Surrogate-model predictions (not calculations)

With ML-r²SCAN, we obtain for VCoPd6 (space group P4/mmm) a free-carrier plasma frequency of 3.63 eV. Calculations on Ca2Ir3GaGe4 (space group P-4m2) with ML-r²SCAN yield a free-carrier plasma frequency of 4.42 eV. Calculations on As5 La6 S1 (space group C2/m) with ML-r²SCAN+rVV10 yield a free-carrier plasma frequency of 2.87 eV. With ML-r²SCAN, we obtain for Si10 Ta2 W3 (space group Cccm) a free-carrier plasma frequency of 2.24 eV.